NaHoHfZrO₆ (P1̄); ML-r²SCAN; vibrational energy at 0 K: 61 meV atom⁻¹
Sn₃O₂F₂ (P2₁/c); ML-r2SCAN+rVV10; vibrational energy at 0 K: 44 meV atom⁻¹
Fe₃PN₂O₉F₃ (Pna2₁); ML-r2SCAN+U; vibrational energy at 0 K: 89 meV atom⁻¹
LaPd₃ (Pm3̄m); ML-r²SCAN; vibrational energy at 0 K: 20 meV atom⁻¹